These calculated values have been blurred a little, so none is exact

Task: estimate the approximate HSE06 result for substitutional O on the C site as a nearest neighbour of the C monovacancy in 3C-SiC.
Answer: binding energy (positive if they attract) (between neutral defects) 2.1 eV

Task: estimate the approximate HSE06 result for interstitial H next to interstitial N in baddeleyite-type HfO2 (remark: H_i–N_i can rearrange into a lower defect; N_i can rearrange into a lower defect).
Answer: reaction energy gain for H_i(+1) + N_i(+2) → H_i–N_i(+3) -0.74 eV

Task: estimate the approximate HSE06 result for Mn at an interstitial site and a single Au atom replacing Si on neighbouring sites in silicon.
Answer: reaction energy gain for Au_Si(-1) + Mn_i(+1) → Au_Si–Mn_i(0) 1.42 eV